Machine-learning estimates, not calculations

Crystal  Method  Remark  W_sep [J/m^2]
LaCd(110) grown on ZrIr3(111)  ML-r²SCAN+rVV10  -  3.27
Cu(111) grown on tetragonal HfO2(001)  ML-r²SCAN+rVV10  this method failed a lab check: work of separation  0.87
MgCu2(111) grown on TiSi(001)  ML-r²SCAN+rVV10  -  2.86
film of Al(001) on TiN(001) (rock salt structure)  ML-r²SCAN+rVV10  this method has passed no lab check, and failed one on pairs that react  1.35
TiAl(101) on PbF2(111) (fluorite structure)  ML-r²SCAN+rVV10  this method failed a lab check: a work of adhesion's change between two substrates  1.32
Pd3B(010) grown on B6O(0001)  ML-r²SCAN+rVV10  this method failed a lab check: work of separation  3.2
YNi2(100) grown on FeNi3(110)  ML-r²SCAN+rVV10  -  3.82
Pt(111) grown on Sb2TeSe2(0001)  ML-r²SCAN+rVV10  this method failed a lab check: work of separation  1.34
ScGe(001) grown on Cu2HgGeS4(001)  ML-r²SCAN+rVV10  this method failed a lab check: work of separation  1.41
TiIr3(111) grown on BaO(100)  ML-r²SCAN+rVV10  this method failed a lab check: work of separation  1.2
LaS(100) grown on RbHoSe2(10-11)  ML-r²SCAN+rVV10  this method failed a lab check: work of separation  0.68
Ru5Si3(100) grown on MoP2(010)  ML-r²SCAN+rVV10  -  3.39
film of Tl(0001) on RuO2(100) (rutile structure)  ML-r²SCAN+rVV10  this method has passed no lab check, and failed one on pairs that react  1.15
BaAg2(011) grown on monoclinic HfZrO4(10-2) [ferroelectric hafnia (210)]  ML-r²SCAN+rVV10  this method failed a lab check: work of separation  1.7
Co2MnSi(111) grown on Al(100)  ML-r²SCAN+rVV10  -  4.2
Ti(0001) grown on GeF2(100)  ML-r²SCAN+rVV10  this method failed a lab check: work of separation  2.83